Machine-learning estimates, not calculations

Task: estimate the ML-estimated HSE06 hybrid DFT result for Cu diffusing interstitially in polar orthorhombic hafnia (charge state 0).
Answer: migration barrier 1.27 eV

Task: estimate the ML-predicted r2SCAN meta-GGA result for C migration by the interstitial mechanism in In2O3 (Ia-3) (bixbyite, charge +4).
Answer: migration barrier 1.64 eV

Q: What does surrogate HSE06 hybrid DFT give for the Ti-Mn pair (Ti_Mg–Mn_i) in MgO (magnesia)?
A: The binding energy (energy cost of separating the pair) for Ti_Mg[2+] + Mn_i[2+] -> (Ti_Mg–Mn_i)[4+] is -1.49 eV.

Q: What does ML-HSE06 hybrid DFT give for the Be-Na pair (Be_Ga–Na_Ga) in beta-gallium(III) oxide?
A: The binding energy (energy cost of separating the pair) for Be_Ga[-] + Na_Ga[-] -> (Be_Ga–Na_Ga)[2-] is 0.35 eV.

Q: What does ML-estimated HSE06 hybrid DFT give for the Na-Ni pair (Na_Zn–Ni_i) in ZnO (zinc(II) oxide) (remark: shallow levels aren't counted)?
A: The ε(+/0) − E_v is 1.59 eV.

Q: What does ML-predicted HSE06 hybrid DFT give for the Bi-Mn pair (Bi_Si–Mn_i) in Si (silicon)?
A: The binding energy (energy cost of separating the pair) for Bi_Si[+] + Mn_i[0] -> (Bi_Si–Mn_i)[+] is 0.17 eV.

Task: estimate the estimated r2SCAN meta-GGA result for Ga migration by the vacancy mechanism in TiN (Fm-3m) (rock-salt, on N's site, paired with a vacancy of N).
Answer: migration barrier 3.57 eV

Task: estimate the estimated HSE06 hybrid DFT result for the Be-Li pair (Be_Si–Li_Si) in α-quartz silicon dioxide (remark: shallow levels aren't counted).
Answer: ε(0/-) − E_v 2.45 eV

Task: estimate the ML-predicted HSE06 hybrid DFT result for Fe on Si's site next to Mg on Si's site in β-Si3N4 (P63/m) (remark: shallow levels aren't counted).
Answer: ε(3-/4-) − E_v 4.93 eV

Q: What does estimated HSE06 hybrid DFT give for the Ca-Ge pair (Ca_C–Ge_C) in diamond (carbon) (remark: shallow levels aren't counted)?
A: The ε(-/2-) − E_v is 4.8 eV.

Q: What does estimated HSE06 hybrid DFT give for the Mn-Nb pair (Mn_B–Nb_B) in hexagonal boron nitride (remark: shallow levels aren't counted)?
A: The ε(+/0) − E_v is 2.8 eV.

Task: estimate the ML-estimated HSE06 hybrid DFT result for the Ga-Sn pair (Ga_Cd–Sn_Cd) in CdTe (cadmium telluride).
Answer: binding energy (energy cost of separating the pair) for neutral pair from neutral constituents 0.17 eV

Q: What does estimated HSE06 hybrid DFT give for the F-I pair (F_N–I_N) in GaN (gallium(III) nitride)?
A: The binding energy (energy cost of separating the pair) for F_N[2+] + I_N[2+] -> (F_N–I_N)[4+] is -1.29 eV.

Q: What does ML-estimated r2SCAN meta-GGA give for vacancy-mediated As diffusion on the O sublattice in zircon-type ZrSiO4 (charge state +1)?
A: The migration barrier is 2.69 eV.

Q: What does ML-HSE06 hybrid DFT give for the Sc-Cu pair (Sc_Ti–Cu_i) in rutile (titania)?
A: The binding energy (energy cost of separating the pair) for Sc_Ti[-] + Cu_i[+] -> (Sc_Ti–Cu_i)[0] is 0.12 eV.

Q: What does surrogate r2SCAN meta-GGA give for vacancy-mediated Ge diffusion on the Zn sublattice in zinc-blende ZnS (charge state -2)?
A: The migration barrier is 1.61 eV.

Q: What does ML-predicted HSE06 hybrid DFT give for the Lu-Ti pair (Lu_Ga–Ti_Ga) in GaP (gallium(III) phosphide) (remark: shallow levels aren't counted)?
A: The E_c − ε(+/0) is 1.22 eV.

Task: estimate the ML-HSE06 hybrid DFT result for the Ta-N pair (Ta_Sn–N_i) in rutile stannic oxide (P42/mnm).
Answer: binding energy (energy cost of separating the pair) for neutral pair from neutral constituents 1.53 eV

Task: estimate the ML-estimated HSE06 hybrid DFT result for the W-Y pair (W_Al–Y_Al) in AlN (aluminum nitride).
Answer: binding energy (energy cost of separating the pair) for W_Al[0] + Y_Al[0] -> (W_Al–Y_Al)[0] 0.27 eV

Task: estimate the ML-estimated r2SCAN meta-GGA result for vacancy-mediated Fe diffusion on the Ir sublattice in Ir (iridium).
Answer: migration barrier 2.38 eV

Q: What does surrogate HSE06 hybrid DFT give for the C-N pair (C_Ca–N_F) in CaF2 (calcium fluoride) (Fm-3m)?
A: The binding energy (energy cost of separating the pair) for C_Ca[2+] + N_F[2+] -> (C_Ca–N_F)[4+] is 1.28 eV.

Task: estimate the estimated r2SCAN meta-GGA result for Pt diffusing interstitially in α-quartz germania (charge state +1).
Answer: migration barrier 0.72 eV

Task: estimate the ML-HSE06 hybrid DFT result for the P-vacancy pair (P_Si–V_C) in 4H-silicon carbide (P63mc) (remark: shallow levels aren't counted).
Answer: ε(2+/+) − E_v 0.97 eV

Q: What does estimated HSE06 hybrid DFT give for In on W's site next to Si on Se's site in 2H-WSe2 (P63/mmc)?
A: The binding energy (energy cost of separating the pair) for In_W[0] + Si_Se[0] -> (In_W–Si_Se)[0] is 0.66 eV.

Task: estimate the ML-HSE06 hybrid DFT result for the Mo-Zn pair (Mo_Y–Zn_Y) in cubic yttria (remark: shallow levels aren't counted).
Answer: ε(2+/+) − E_v 2.17 eV

Q: What does ML-estimated r2SCAN meta-GGA give for Cu diffusing interstitially in tetragonal stannous oxide (charge state +2)?
A: The migration barrier is 0.73 eV.

Q: What does ML-estimated HSE06 hybrid DFT give for Mo diffusing interstitially in zinc-blende boron arsenide (charge state 0)?
A: The migration barrier is 2.79 eV.

Task: estimate the ML-predicted r2SCAN meta-GGA result for Mn diffusing interstitially in bixbyite scandia (charge state +2).
Answer: migration barrier 0.96 eV

Q: What does ML-estimated HSE06 hybrid DFT give for the Ca-Sn pair (Ca_Ga–Sn_Ga) in GaAs (gallium(III) arsenide)?
A: The binding energy (energy cost of separating the pair) for Ca_Ga[-] + Sn_Ga[+] -> (Ca_Ga–Sn_Ga)[0] is 0.26 eV.

Task: estimate the ML-HSE06 hybrid DFT result for Sn on Ge's site next to interstitial Co in diamond-cubic Ge (Fd-3m).
Answer: binding energy (energy cost of separating the pair) for E_F = E_v + E_g/2 -0.02 eV

Q: What does surrogate HSE06 hybrid DFT give for Ga on Zr's site next to P on Zr's site in HfZrO4 (Pc) (an ordered alloy)?
A: The binding energy (energy cost of separating the pair) for Ga_Zr[-] + P_Zr[3-] -> (Ga_Zr–P_Zr)[4-] is 0.05 eV.

Q: What does ML-estimated HSE06 hybrid DFT give for F on O's site next to Ge on Ga's site in InGaZnO4 (P2/m) (an ordered alloy)?
A: The binding energy (energy cost of separating the pair) for F_O[+] + Ge_Ga[+] -> (F_O–Ge_Ga)[2+] is -0.6 eV.